# A fitted model's guesses for real and hypothetical materials

ML-r2SCAN+rVV10 run on bilayer SnTeS (remark: this method failed a lab check) finished: work of separation = 0.267 J m-2
ML-DFT-HSE06 run on Cd2TiO4 in Fd-3m finished: predicted E_gap = 3.99 eV
ML-DFT-r2SCAN run on Ca2Al3Ga2CuP6 in P21 finished: effective mass of a hole (m*h) = 0.71 m_0
ML-DFT-r2SCAN run on film of RhHf on a-Al2O3 (remark: a learned potential made the glass) finished: work per unit area to separate the interface without relaxation = 2.94 J m-2
ML-r2SCAN+rVV10 run on amorphous 49.7SnO2-37.3GeO2-13In2O3 (mol%) (remark: a learned potential made the glass) finished: Young's modulus of elasticity = 104 GPa
ML-DFT-r2SCAN run on InRu on amorphous Al2O3 (remark: a learned potential made the glass; this method failed a lab check) finished: effective work function = 3.99 eV
ML-r2SCAN and r2SCAN+rVV10 run on Cs7BaSe2I5 in I4/mcm finished: optical dielectric constant = 3.07
ML-r2SCAN+rVV10 run on Ra2HgO2Br2 in C2/m finished: conduction-band effective mass = 0.45 m_0